Approximate values: calculated results with some random noise added.

The grain-boundary segregation free energy ΔG_seg that approximate DFT-r2SCAN assigns to Al solute in Cu at 850 K is about -0.17 eV.
Method: approximate DFT-r2SCAN; property: grain-boundary segregation free energy ΔG_seg; structure: Te solute in W at 650 K; value: -2.12 eV.
For O in Ir at 800 K, approximate DFT-r2SCAN gives the grain-boundary segregation free energy ΔG_seg as -1.25 eV.
The entry for Co solute in Ru at 700 K records the approximate DFT-r2SCAN grain-boundary segregation free energy ΔG_seg as about -0.2 eV.
Entry for Ga solute in Pd at 650 K: approximate DFT-r2SCAN grain-boundary segregation free energy ΔG_seg = about -0.24 eV.
The approximate DFT-r2SCAN prediction for the grain-boundary segregation free energy ΔG_seg of Ti solute in Ru at 650 K is -0.30 eV.
The grain-boundary segregation free energy ΔG_seg that approximate DFT-r2SCAN assigns to Os solute in Au at 900 K is about -0.22 eV.
What does approximate DFT-r2SCAN give for the grain-boundary segregation free energy ΔG_seg of Sb solute in Co at 650 K? about -0.66 eV.
For Pb solute in Cu at 700 K, the grain-boundary segregation free energy ΔG_seg expected from approximate DFT-r2SCAN is about -0.74 eV.
We consider K in Au at 650 K, for which the approximate DFT-r2SCAN grain-boundary segregation free energy ΔG_seg is -0.9 eV.
